Values estimated by a neural network for real and hypothetical materials (not simulated directly)

crystal  functional  remark  predicted optical band gap (Tauc) [eV]
amorphous SbTeSe (atomic ratio Sb:Te:Se = 53:8:39)  ML-r2SCAN with HSE06's shift  a learned potential made the glass; this method failed a lab check  0.67
amorphous P₂₂.₅Hf₁₁.₁O₄₂.₅N₂₃.₉  ML-r2SCAN with HSE06's shift  a learned potential made the glass; this method failed a lab check  4.48